Output of a DFT surrogate for materials that may not exist (not simulated directly):

At the ML-HSE06+SOC level, the interface of Ga0.75In0.25N with Ga0.625Al0.375N, coherently strained to (0001)-oriented AlN (remark: this method failed a lab check) shows a hole barrier from the first layer into the second of 0.68 eV. According to ML-r2SCAN+rVV10, YbHg(110) (Pm-3m) deposited on SrTiO3(110) (Pm-3m) (remark: this method failed a lab check) has a work of separation of 1.96 J/m². At the ML-r2SCAN with HSE06 band edges level, Cl_O in barium monoaluminate [P63] (growth conditions most conducive to defect formation) (remark: further charges may be stable) shows a formation energy with Fermi level in mid gap of 1.09 eV. At the ML-HSE06 level, BaZnSbTeSe3 [P-4m2] shows an estimated band gap of 0.00 eV. At the ML-r2SCAN+U+rVV10 level, K3Nb3Zn4Ge2O21 [Fdd2] shows a static dielectric constant of 12.4. According to an ML model of a dielectric-dependent hybrid+SOC, NaTaO3/SrZr0.5Hf0.5O3 on LaAlO3(001) (remark: this method failed a lab check) has a hole barrier from the first layer into the second of -0.08 eV. According to ML-r2SCAN+rVV10, single-layer arsenene in contact with TaN(110) has a unrelaxed work of separation of 3.05 J/m². According to ML-r2SCAN, Ca3Ag9Pt2 [Immm] has a formation energy of -0.29 eV/atom. According to ML-r2SCAN, Ta2Ga [I4/mcm] has a bulk modulus of 203 GPa. According to ML-r2SCAN, Ca4YSe5 [I4/mmm] has a formation energy of -2.25 eV/atom. At the ML model of the study of adsorption in HSE06+D4 (starting from r2SCAN's structures) level, the (103) surface of La2NiZn [P21/m] shows an adsorption energy of CO by HSE06+D4 of -2.45 eV. According to ML-r2SCAN+U, Pr2NiTiO6 [P21/c] has a mean electron effective mass of 4.6 m_e.